Estimates for ideal, clean interfaces

Task: estimate the ML-r2SCAN+rVV10 result for TlCl(110) covered by WSi₂(001) (remark: this method failed a lab check: work of separation).
Answer: work of separation per unit area 0.74 J/m^2

Q: What does ML-r2SCAN+rVV10 give for Te(101̄0) covered by CuAlTe₂(001)?
A: The work of separation per unit area is 0.56 J/m^2.

Q: What does ML-r2SCAN+rVV10 give for Tb(101̄1) covered by Mo₅Si₃(100)?
A: The work of separation per unit area is 3.52 J/m^2.

Q: What does ML-r2SCAN+rVV10 give for PbSb₂O₆(112̄0) covered by NdPt₂(111) (remark: this method failed a lab check: work of separation)?
A: The work of separation per unit area is 3.43 J/m^2.

Q: What does ML-r2SCAN+rVV10 give for Ta₂N(0001) covered by TaB₂(0001)?
A: The work of separation per unit area is 7.84 J/m^2.

Task: estimate the ML-r2SCAN+rVV10 result for P63/mmc ZrNi3(10-10) on Pm-3m LaPd3(100).
Answer: work of separation per unit area 3.76 J/m^2

Task: estimate the ML-r2SCAN+rVV10 result for Fe(110) covered by Nb₂GaC(0001).
Answer: work of separation per unit area 4.91 J/m^2

Q: What does ML-r2SCAN+rVV10 give for F-43m Li2AgSb(110) on P-4m2 AlInP2(100) [zincblende (110)]?
A: The work of separation per unit area is 0.83 J/m^2.

Task: estimate the ML-r2SCAN+rVV10 result for Ce(001) on B-ended HfB2(0001) (aluminium diboride structure) (remark: this method has passed no lab check, and failed one on pairs that react).
Answer: interface separation energy 5.06 J/m^2

Q: What does ML-r2SCAN+rVV10 give for a V(110) coating on SrSnO₃(001) (remark: this method failed a lab check: a work of adhesion's change between two substrates)?
A: The interface separation energy is 4.5 J/m^2.

Q: What does ML-r2SCAN+rVV10 give for TbN(100) covered by YB₄(001) (remark: this method failed a lab check: work of separation)?
A: The work of separation per unit area is 3.17 J/m^2.

Q: What does ML-r2SCAN+rVV10 give for Im-3m Na(100) on Fm-3m ZrB12(100)?
A: The work of separation per unit area is 1.5 J/m^2.

Q: What does ML-r2SCAN+rVV10 give for tetragonal MoO₂(100) covered by PtGe(001)?
A: The work of separation per unit area is 0.85 J/m^2.

Task: estimate the ML-r2SCAN+rVV10 result for Na(110) covered by HfB₁₂(110).
Answer: work of separation per unit area 1.93 J/m^2

Q: What does ML-r2SCAN+rVV10 give for LaMg₃(100) covered by NdCd(110)?
A: The work of separation per unit area is 1.7 J/m^2.

Q: What does ML-r2SCAN+rVV10 give for P2/c InNbO4(110) on I4/mcm Ba3SiO5(112)?
A: The work of separation per unit area is 1.23 J/m^2.

Task: estimate the ML-r2SCAN+rVV10 result for P63/mmc Zn(0001) on Pm-3n Nb3Au(110).
Answer: work of separation per unit area 3.41 J/m^2

Task: estimate the ML-r2SCAN+rVV10 result for Im-3m Ta(110) on Fm-3m NiSi2(111).
Answer: work of separation per unit area 3.89 J/m^2

Task: estimate the ML-r2SCAN+rVV10 result for Rh₂O₃(100) covered by In(110) (remark: this method failed a lab check: work of separation).
Answer: work of separation per unit area 2.07 J/m^2

Q: What does ML-r2SCAN+rVV10 give for P-3m1 Sm2O2S(0001) on P-3m1 Pd3P2S8(0001)?
A: The work of separation per unit area is 0.26 J/m^2.

Q: What does ML-r2SCAN+rVV10 give for Pm-3m TiRe(100) on Pm-3m TiRu(111)?
A: The work of separation per unit area is 5.34 J/m^2.

Q: What does ML-r2SCAN+rVV10 give for InTe(111) covered by LaZn(110)?
A: The work of separation per unit area is 1.88 J/m^2.

Task: estimate the ML-r2SCAN+rVV10 result for YCu₅(112̄1) covered by WC(101̄0).
Answer: work of separation per unit area 3.95 J/m^2

Task: estimate the ML-r2SCAN+rVV10 result for KSmS₂(101̄1) covered by InS(010).
Answer: work of separation per unit area 0.58 J/m^2

Q: What does ML-r2SCAN+rVV10 give for SiS₂(110) covered by CuScO₂(112̄0)?
A: The work of separation per unit area is 0.46 J/m^2.

Task: estimate the ML-r2SCAN+rVV10 result for NaYS₂(101̄4) covered by PtSn(101̄0) (remark: this method failed a lab check: work of separation).
Answer: work of separation per unit area 0.75 J/m^2

Q: What does ML-r2SCAN+rVV10 give for tetragonal GeO₂(100) covered by Sr₂TiO₄(001)?
A: The work of separation per unit area is 0.55 J/m^2.

Task: estimate the ML-r2SCAN+rVV10 result for Cmc21 Cs2S3(110) on P42/mnm SnO2(110).
Answer: work of separation per unit area 0.64 J/m^2

Q: What does ML-r2SCAN+rVV10 give for ZrSi₂(021) covered by ThTe(110)?
A: The work of separation per unit area is 2.04 J/m^2.

Task: estimate the ML-r2SCAN+rVV10 result for Nb₂O₅(100) covered by NdHg(111) (remark: this method failed a lab check: work of separation).
Answer: work of separation per unit area 1.95 J/m^2

Q: What does ML-r2SCAN+rVV10 give for BaTe₂(112) covered by NiGe(001) (remark: this method failed a lab check: work of separation)?
A: The work of separation per unit area is 1.04 J/m^2.

Q: What does ML-r2SCAN+rVV10 give for a Cu(111) coating on N-terminated ε-TaN-structured TaN(112̄1) (remark: this method has passed no lab check, and failed one on pairs that react)?
A: The interface separation energy is 2.4 J/m^2.